Estimates for ideal, clean interfaces

[estimated r2SCAN+rVV10] trigonal Li₂CeP₂(0001) on a trigonal CaMg₂N₂(0001) substrate: work of interfacial separation = 0.72 J m⁻²
[estimated r2SCAN+rVV10] TiSi₂(001) [Fddd] on a face-centered cubic Al(111) substrate: work of interfacial separation = 2.86 J m⁻²
[estimated r2SCAN+rVV10] cubic SrTe(100) on a cubic Ca₃SnO(110) substrate: work of interfacial separation = 0.55 J m⁻²
[estimated r2SCAN+rVV10] tetragonal Nb₄N₅(100) on a cubic TmAu(100) substrate: work of interfacial separation = 3.27 J m⁻²
[estimated r2SCAN+rVV10] Ama2 Sr2GeSe4(100) on F-43m AlP(110): work of interfacial separation = 0.61 J m⁻²
[estimated r2SCAN+rVV10] Pd(001) on top of Co-terminated CoSi(111) (FeSi type) (remark: this method has passed no lab check, and failed one on pairs that react): work of separation (WoS) = 3.98 J m⁻²
[estimated r2SCAN+rVV10] cubic Ba₃SnO(100) on a Pu2C3-type Y₂C₃(100) substrate: work of interfacial separation = 1.43 J m⁻²
[estimated r2SCAN+rVV10] B3 BeTe(111)B on an α-CaF₂(111) substrate: work of interfacial separation = 0.61 J m⁻²
[estimated r2SCAN+rVV10] body-centered cubic Na(110) on a hexagonal K₃As(0001) substrate (remark: this method failed a lab check: work of separation): work of interfacial separation = 0.33 J m⁻²
[estimated r2SCAN+rVV10] monoclinic Ir₄Si₅(001) on a cubic CdS(110) substrate (remark: this method failed a lab check: work of separation): work of interfacial separation = 1.46 J m⁻²
[estimated r2SCAN+rVV10] Fm-3m BaF2(110) on I-42d ZnSnAs2(110): work of interfacial separation = 0.62 J m⁻²
[estimated r2SCAN+rVV10] Pm-3m NbIr3(110) on Fd-3m TiW(111) [bcc (111)]: work of interfacial separation = 6.74 J m⁻²
[estimated r2SCAN+rVV10] cubic RuSe₂(100) on a body-centered cubic Ag₃PO₄(100) substrate: work of interfacial separation = 1.34 J m⁻²
[estimated r2SCAN+rVV10] tetragonal Mo₂B(001) on a GdFeO3-type SrRuO₃(010) substrate: work of interfacial separation = 5.58 J m⁻²
[estimated r2SCAN+rVV10] half-Heusler HoNiSb(110) on a cubic CuI(110) substrate: work of interfacial separation = 1.38 J m⁻²
[estimated r2SCAN+rVV10] Fm-3m TiN(100) on P-1 Mg2V2O7(010) (remark: this method failed a lab check: work of separation): work of interfacial separation = 1.29 J m⁻²
[estimated r2SCAN+rVV10] cubic Co₂MnSi(110) on an orthorhombic PdSe₂(001) substrate (remark: this method failed a lab check: work of separation): work of interfacial separation = 1.7 J m⁻²
[estimated r2SCAN+rVV10] Sc(0001) on top of MoC(101̄1) (tungsten carbide type) (remark: this method has passed no lab check, and failed one on pairs that react): work of separation (WoS) = 3.76 J m⁻²
[estimated r2SCAN+rVV10] hexagonal Tm(101̄1) on an orthorhombic YF₃(010) substrate (remark: this method failed a lab check: work of separation): work of interfacial separation = 1.22 J m⁻²
[estimated r2SCAN+rVV10] rhombohedral B₁₃C₂(0001) on a rhombohedral MoS₂(0001) substrate (remark: this method failed a lab check: work of separation): work of interfacial separation = 1.28 J m⁻²
[estimated r2SCAN+rVV10] rhombohedral SrCN₂(011̄2) on a tetragonal SrTiN₂(001) substrate: work of interfacial separation = 0.61 J m⁻²
[estimated r2SCAN+rVV10] γ-Ni(111) on a cubic CsAu(110) substrate (remark: this method failed a lab check: work of separation): work of interfacial separation = 1.33 J m⁻²
[estimated r2SCAN+rVV10] NiAs-type RhTe(101̄0) on a cubic Si(110) substrate (remark: this method failed a lab check: work of separation): work of interfacial separation = 2.34 J m⁻²
[estimated r2SCAN+rVV10] ε-GaSe(0001) on a tetragonal Na₂HgO₂(001) substrate: work of interfacial separation = 0.24 J m⁻²